* (100)-oriented Al₂Mo₃O₁₂ surface (space group Pbcn, orthorhombic), from the bulk band edges: ML-hybrid DFT (HSE06) ionization potential 9.60 eV
* C₈H₁₉AlCl₂N₂ (space group R3, rhombohedral): ML-r2SCAN+rVV10 mean electron mass 1.19 electron masses
* (100)-oriented CaPt₃Ga₆ surface (space group P2₁/m, monoclinic): ML-RPBE adsorption energy of N by RPBE 0.39 eV
* (111)-oriented K₂PuBr₆ surface (space group Fm-3m, cubic), from the bulk band edges: ML-r2SCAN+rVV10 ionization potential 6.66 eV
* P₂ZrSi (space group Cmcm, orthorhombic): ML-DFT (r2SCAN) estimated band gap 0.00 eV
* Na₂TlTiCl₆ (space group P1, triclinic): ML-r2SCAN+U+rVV10 energy of formation -1.79 eV per atom
* Y₂ScCo₃S₉ (space group P2₁, monoclinic): ML-r2SCAN+U bulk modulus 94 GPa
* rhombohedral Ge₄As₂Te₇(0001)/cubic ZrO₂(111) junction: ML-r2SCAN+rVV10 with HSE06 band edges valence offset (film less substrate) 3.31 eV
* amorphous Mg63Al37 oxide: ML-r2SCAN with HSE06's shift (remark: a learned potential made the glass; this method failed a lab check) estimated Tauc gap 4.59 eV
* TiSi₂(021) [Cmcm] on hexagonal SrCuAs(11-20): ML-r2SCAN+rVV10 with HSE06 band edges (remark: this method failed a lab check) electron barrier 0.33 eV
* YCrNi6As4 (space group Pnma): ML-DFT (r2SCAN) energy of formation -0.52 eV per atom
* RbK₃Ca₄Br₁₂ (space group Pnc2, orthorhombic): ML-r2SCAN+rVV10 mean electron mass 0.39 electron masses
* PtRe on amorphous HfO2: ML-DFT (r2SCAN) (remark: a learned potential made the glass; this method failed a lab check) effective work function 4.62 eV
* Pb₂ZnSi₂O₇ (space group I-4, tetragonal): ML-DFT (r2SCAN) estimated band gap 3.76 eV
* bilayer In2Hf5: ML-r2SCAN+rVV10 (remark: this method failed a lab check) work of separation 0.415 J/m²
* bilayer LuSe3: ML-r2SCAN+rVV10 (remark: this method failed a lab check) work of separation 0.385 J/m²
* MnV₂S₄ (space group C2/m, monoclinic), S-site Al, optimal growth conditions for forming the defect: ML-r2SCAN+rVV10 with HSE06 band edges (remark: further charges may be stable) formation energy with Fermi level in mid gap 3.28 eV
* GaAl₃P₄ (space group P-43m, cubic), Ga-site vanadium: an ML model of the study of a defect (r2SCAN, against HSE06's band edges) (remark: further charges may be stable) defect's formation energy in mid-gap, under the growth that favours it 1.54 eV
* Te₈AsPRh₇ (space group P4/mmm, tetragonal): ML-DFT (r2SCAN) bulk modulus 105 GPa
* V2Te2O9 (space group P21/c), interstitial H, in the growth that favours it most: ML-r2SCAN with HSE06 band edges (remark: further charges may be stable) formation energy with Fermi level in mid gap -0.17 eV
* carbon in rhodium at 500 K: ML-DFT (r2SCAN) free energy of segregation to grain boundaries -0.77 eV
* YK(CO3)2 (space group C2/c): ML-hybrid DFT (HSE06) estimated band gap 6.36 eV
* CoSCl (space group I222, orthorhombic): ML-hybrid DFT (HSE06) electronic permittivity 6.08
* a-Si₁₆.₃Lu₁₁.₇Ca₁₀.₉O₆₁.₁: ML-r2SCAN+rVV10 (remark: a learned potential made the glass) formation energy -3.34 eV/atom
* NbO(PO4) (space group Pna21): ML-hybrid DFT (HSE06) electronic permittivity 3.45
* amorphous Al64B29Y7 oxide: ML-r2SCAN with HSE06's shift (remark: a learned potential made the glass; this method failed a lab check) estimated Tauc gap 6.31 eV
* monolayer GaS on Zn(10-10): ML-r2SCAN+rVV10 with HSE06 band edges (remark: this method failed a lab check) electron barrier 0.74 eV
* C₁₅H₈FNO₂ (space group P-1, triclinic): ML-r2SCAN+rVV10 mean electron mass 6.2 electron masses
* ZrSn3O8 (space group Cmmm), (131) surface: an ML model of the study of adsorption in HSE06+D4 (starting from r2SCAN's structures) adsorption energy of H2O by HSE06+D4 -1.43 eV
* (111)-oriented TiIr₃ surface (space group Pm-3m, cubic): ML-DFT (r2SCAN) work function 5.04 eV
* Y₄MgGa₃O₁₂ (space group P-1, triclinic), vacancy-mediated O self-diffusion, path: the easiest: ML-r2SCAN on a learned potential's paths migration barrier 0.84 eV
* amorphous As76Ta24 oxide: an ML model of a learned potential density 4.50 g/cm³